Estimates, from a fitted model

# ML-estimated thermal conductivity [W m⁻¹ K⁻¹]; ML-estimated shear modulus μ [GPa]; ML-estimated volume per atom [Å³]; ML-estimated formation energy [eV per atom]; ML-estimated Debye temperature θ_D [K]
RbLu(WO4)2: 2.71, 38.3, 13.30, -2.68, 292
Sm3Al5O12: 8.3, 106, 11.13, -3.65, 638
ErAgCl2O (space group Cmcm): 1.01, 20.3, 19.60, -2.24, 205
Cd2Ge: 12.1, 25.9, 22.7, 0.01, 231
NiIr2Se4 (space group No. 227): 1.92, 36.4, 18.24, -0.34, 219
Nb0.75Ti0.25C0.87: 35.1, 191, 11.28, -0.81, 766
Sc0.96Yb0.04AlO3: 6.8, 127, 9.35, -3.72, 794
BaBiSeO (space group No. 129): 1.03, 22.2, 26.6, -1.73, 186
AlGeTe3: 1.05, 16.1, 29.6, -0.34, 185
Pr3BrO4: 2.89, 40.6, 18.24, -3.56, 310
Ca2Y3P4: 2.72, 43.3, 24.0, -1.59, 364
Sr2Au7.3Al1.7: 27.1, 26.2, 20.5, -0.54, 171
AsNiSn: 22.2, 46.2, 17.62, -0.26, 285
Cd6Ga2Hg3GeS14: 0.95, 18.7, 23.4, -0.62, 209
Hf1.12Rh0.98Sb0.846Si0.054: 4.52, 68, 19.20, -0.97, 287
Hf2B2O7: 8.6, 111, 10.08, -3.32, 584